Estimates for ideal, clean interfaces

| formula | functional | remark | ideal work of separation [J/m2] |
|---|---|---|---|
| Nb3S4(11-20) (P6_3/m)/Co2FeAl(111) (Fm-3m) interface | surrogate r2SCAN+rVV10 | - | 2.2 |
| MgPd(100) (Pm-3m)/titanium disilicide (001) (Fddd) interface | surrogate r2SCAN+rVV10 | - | 3.25 |
| platinum(110) (Fm-3m)/potassium hexachloropalladate(IV) (111) (Fm-3m) interface | surrogate r2SCAN+rVV10 | this method failed a lab check: work of separation | 1.32 |
| strontium(111)/dinickel silicide (100) | surrogate r2SCAN+rVV10 | this method has passed no lab check, and failed one on pairs that react | 2.5 |
| Si3Ge(110) (P-4m2) [diamond structure (100)]/Sr2ZnN2(001) (I4/mmm) interface | surrogate r2SCAN+rVV10 | - | 2.06 |
| magnesium(0001)/tantalum hemicarbide (0001) | surrogate r2SCAN+rVV10 | this method has passed no lab check, and failed one on pairs that react | 3.09 |
| I4/mcm W2B(101) on Pnnm CrB4(101) | surrogate r2SCAN+rVV10 | - | 4.55 |
| nickel ditelluride (0001) (P-3m1)/lithium fluoride (100) (Fm-3m) interface | surrogate r2SCAN+rVV10 | this method failed a lab check: work of separation | 0.24 |